Estimates, from a fitted model

Columns: ML-estimated heat of formation [eV/atom]; ML-estimated bulk modulus [GPa]
rhombohedral Ru7Ni2 (space group R-3m): 0.03 283
Y2S7Pb2: -1.24 53
Ru2Co4O9: -1.26 173
Fe2Ba: 0.20 44.8
AlI: -0.49 17.5
HgSnBr3: -0.74 14.9
Cd3I8K2: -0.99 12.7
Li2PdCl4: -1.53 21.0
orthorhombic CdKBr3 (space group Pnma): -1.48 20.8
YbCa2SrAsP2: -1.38 55
ZnSb2: -0.12 44.8
Sr3Si2O7: -3.40 91
SeCl2: -0.34 9.8
tetragonal CsPb2Cl4.95Br0.05 (space group I4/mcm): -1.52 15.8
TmZnNi2: -0.43 113
W3Fe: 0.07 308